# Learned estimates of DFT results for real and hypothetical materials

compound	symmetry	system	theory	γ_surf [J m⁻²]
intermetallic Ag₆Au₅Sn (110) surface	P4/mmm, No. 123	-	ML-DFT-r2SCAN	0.84
intermetallic ZrRh₂Au (001) surface	P4/mmm, No. 123	-	ML-DFT-r2SCAN	2.12
yttrium telluride (Y₃Te₄)	I4̄3d, No. 220	(211) surface plane	ML-DFT-r2SCAN	0.45
neodymium selenide (NdSe₂)	P2₁/c, No. 14	(102̄) surface plane	ML-r2SCAN+rVV10	0.76
BiI₂O₂Y (001) surface	Pmm2, No. 25	-	ML-DFT-r2SCAN	0.04
Ge₂MgMnO₆ (010) surface	C2/c, No. 15	-	ML-r2SCAN+U	0.90
AuO₁₄P₅ (101̄) surface	P2₁/c, No. 14	-	ML-r2SCAN+rVV10	0.48
scandium silver nitride (Sc₃AgN)	C2/c, No. 15	(111̄) surface plane	ML-r2SCAN+rVV10	1.66
intermetallic Ba₄Sr₅Ir (112) surface	I4/mmm, No. 139	-	ML-DFT-r2SCAN	0.34
GeIn₂Se₅ (100) surface	Cmc2₁, No. 36	-	ML-r2SCAN+rVV10	0.33
ordered RuGe₀.₅Si₀.₅ (018) surface	Pmma, No. 51	-	ML-DFT-r2SCAN	1.46
AsPd₇Se₅ (0001) surface	P3̄m1, No. 164	-	ML-r2SCAN+rVV10	0.57
OS₅Sc₂Zn₂Zr (114) surface	P4/mmm, No. 123	-	ML-r2SCAN+rVV10	0.64
Ca₆Mg₃Sc₆Sn₃Zn₂ (122) surface	Amm2, No. 38	-	ML-DFT-r2SCAN	0.89
CaMgSi	P4/nmm	(001) surface	ML-DFT-PBEsol	0.58
cesium potassium oxide (CsKO)	P2₁3, No. 198	(110) surface plane	ML-r2SCAN+rVV10	0.32